Formula, Symmetry, Method, Result
RhMn2Ge, "F-43m, #216", ML-DFT-r2SCAN, reflectance at 633 nm 45.7 %
Ga8LaGd3, "P-4m2, #115", ML-DFT-r2SCAN, elastic constant C13 43 GPa
Te2As3Pd10, "P-1, #2", ML-DFT-r2SCAN, specific heat capacity at constant volume c_V (T = 298 K) 0.234 J/g·K
Sr3Co3TeO14P2, "P321, #150", ML-r2SCAN+U, highest lattice vibrational frequency 1103 cm⁻¹
Cu4Li22O13, "C2/m, #12", ML-r2SCAN shifted to the HSE06 gap, direct absorption coefficient at 589 nm 0.0 per μm
hexagonal Ho(10-10)/tetragonal Cu2CdSnS4(001) interface, -, ML-r2SCAN+rVV10, interface dipole barrier -1.37 eV
FeScGe2O7, "P21/c, #14", ML-r2SCAN+U, elastic constant C33 253 GPa
monoclinic WCaSr2O6(10-1) slab, -, ML-DFT-r2SCAN, position of filled surface states above the valence band edge 0.81 eV